These calculated values have been blurred a little, so none is exact.

The approximate DFT-HSE06 prediction for the segregation energy from bulk Si₀.₅Ge₀.₅ of substitutional C on Ge or Si sites at the Si₀.₅Ge₀.₅/Ge(001) interface (1.55×10¹⁴ cm⁻²) (remark: the alloy is an ordered stand-in) is about -0.11 eV.
Question: For Ge substituting for Ga or In at the In₀.₂₅Ga₀.₇₅As/GaAs(001) interface (0.78×10¹⁴ cm⁻²), what is the segregation energy from bulk In₀.₂₅Ga₀.₇₅As in approximate DFT-r2SCAN? Answer: about 0.1 eV.
Note on O substituting for As or P at the In₀.₅Ga₀.₅P/GaAs(001) interface (1.56×10¹⁴ cm⁻²): segregation energy from bulk GaAs with approximate DFT-r2SCAN is about -0.5 eV.
Within the approximate DFT-HSE06 approximation, the interfacial segregation energy (Si bulk reference) for C replacing Ge or Si at the interface between Si₀.₅Ge₀.₅ and the Si(110) substrate (1.19×10¹⁴ cm⁻²) (remark: the alloy is an ordered stand-in) takes the value -0.07 eV.
The segregation energy from bulk Si₀.₇₅Ge₀.₂₅ obtained with approximate DFT-r2SCAN for In in place of Ge or Si at the interface of Si0.75Ge0.25 on Si(110) (1.19×10¹⁴ per cm²) (remark: the alloy is an ordered stand-in) is about 0.01 eV.
What does approximate DFT-HSE06 give for the segregation energy from bulk In₀.₂₅Ga₀.₇₅As of the fluorine interstitial at the interface between In₀.₂₅Ga₀.₇₅As and the GaAs(001) substrate (1.56×10¹⁴ cm⁻²)? about 0.01 eV.
